Estimates, from a fitted model

# ML-estimated Poisson coefficient; ML-estimated room-temperature thermal conductivity [W/(m K)]; ML-estimated linear thermal expansivity [10⁻⁶/K]
FeCl3O12 0.26 2.82 25.6
BaH6B6N4 0.26 4.06 14.9
Sr3Nd4Al4Ga2O18 0.25 3.11 9.8
neodymium cobalt germanide NdCoGe2 0.29 17.1 12.8
Ge2Ni2Y 0.32 23.2 13.1
yttrium iron sulfide Y3Fe5S12 0.30 2.91 12.6
Ca6Cr2C6H 0.28 4.11 13.5
Cs2Sn intermetallic 0.30 0.51 36.9